Machine-learning estimates, not calculations

rhombohedral LaAlO3, Ag on Al's site next to Ag on La's site
functional: ML-predicted HSE06
pair binding energy (Ag_Al(-2) + Ag_La(-2) → Ag_Al–Ag_La(-4)): -0.27 eV

quartz-type GeO2, Be at a site normally held by Ge with substitutional S on the O site as its nearest neighbour
functional: ML-HSE06
binding energy in the neutral charge state: 3.01 eV

corundum (Al2O3), Ti_Al-W_Al pair
functional: surrogate HSE06
remark: shallow levels aren't counted
thermodynamic +3/+2 level above the valence band: 2.86 eV

Hf0.5Zr0.5O2 in hafnia's polar orthorhombic form, with Hf and Zr in alternate (001) planes, La at a Hf site next to a vacancy on the Zr site
functional: ML-predicted HSE06
pair binding energy at total charge -1: 1 eV